Ni2ThTe2 (space group P63/mmc) | ML-r2SCAN+rVV10 | product of bulk resistivity and mean free path (ρ0λ) along the optimal axis: 18.4 ×10⁻¹⁶ Ω m²